Estimated by a model fitted to DFT

formula & theory & remark & work of separation [J/m²] \\
\hline
P-3m1 CaCd2Sb2(10-11) on P21/m HfSe3(001) & surrogate r2SCAN+rVV10 & - & 0.47 \\
molybdenum monocarbide (112̄0)/tin(110) & surrogate r2SCAN+rVV10 & - & 2.41 \\
Pm-3m Ti3AlN(100) on C2/m Ga2O3(100) & surrogate r2SCAN+rVV10 & this method failed a lab check: work of separation & 2.54 \\
pentamolybdenum trisilicide (100)/Ca₄Bi₂O(001) & surrogate r2SCAN+rVV10 & this method failed a lab check: work of separation & 1.51 \\
P4132 Mo3Al2C(100) on Pm-3n V3Ge(100) & surrogate r2SCAN+rVV10 & - & 4.87 \\
P4/mmm PdHg(111) on P63/mmc Ru2B3(10-10) & surrogate r2SCAN+rVV10 & - & 2.94 \\
CoPt(101)/niobium tetratelluride (110) & surrogate r2SCAN+rVV10 & - & 1.59 \\
hexagonal cobalt(101̄0)/PdHg(110) & surrogate r2SCAN+rVV10 & - & 2.59 \\
P4/mmm PdHg(111) on I4/mmm TiAl3(101) & surrogate r2SCAN+rVV10 & - & 3.38 \\
LiPb(112̄0)/YZn(110) & surrogate r2SCAN+rVV10 & - & 1.75 \\
lead telluride (100)/SiC₂N₄(110) & surrogate r2SCAN+rVV10 & - & 0.22 \\
LaPd₃(100)/Ca₃SnO(100) & surrogate r2SCAN+rVV10 & this method failed a lab check: work of separation & 1.55 \\
P63/mmc Os(0001) on R-3c AlF3(11-20) & surrogate r2SCAN+rVV10 & this method failed a lab check: work of separation & 0.49 \\
TiRe(110)/LiGa(110) & surrogate r2SCAN+rVV10 & - & 3.52 \\
I4/mcm Mo2B(001) on R-3m NaInS2(10-14) & surrogate r2SCAN+rVV10 & this method failed a lab check: work of separation & 2.59 \\
Fm-3m VN(100) on P6222 NbGe2(0001) & surrogate r2SCAN+rVV10 & - & 2.03 \\